Estimated by a model fitted to DFT

crystal; method; remark; work of separation [J/m²]
Im-3m W(111) on Pnma BaSi2O5(100); ML-estimated r²SCAN+rVV10; this method failed a lab check: work of separation; 0.9
P63/mmc MnAs(10-10) on R-3m Sb(0001); ML-estimated r²SCAN+rVV10; -; 0.6
Li(110) on Pd-ended PdCoO2(0001) (delafossite structure); ML-estimated r²SCAN+rVV10; this method has passed no lab check, and failed one on pairs that react; 3.1
tetragonal K2MgH4(001) deposited on tetragonal LaOBr(001); ML-estimated r²SCAN+rVV10; -; 0.2
monoclinic TaTe2(20-1) deposited on fluorite-type NiSi2(111); ML-estimated r²SCAN+rVV10; -; 0.7
P4/nmm WO3(001) on Fm-3m Cs2PtCl6(100); ML-estimated r²SCAN+rVV10; -; 0.2
α-W(110) deposited on monoclinic Lu2WO6(001); ML-estimated r²SCAN+rVV10; this method failed a lab check: work of separation; 2.5
I-42d CuGaSe2(110) on R-3m KErS2(0001); ML-estimated r²SCAN+rVV10; -; 0.3
Nb(110) bonded to HfC(001); ML-estimated r²SCAN+rVV10; this method has passed no lab check, and failed one on pairs that react; 3.3
L10 NbIr(110) deposited on tetragonal BaTiO3(110); ML-estimated r²SCAN+rVV10; this method failed a lab check: work of separation; 2.2
tetragonal CuAu(101) deposited on tetragonal Co2B(110); ML-estimated r²SCAN+rVV10; -; 3.4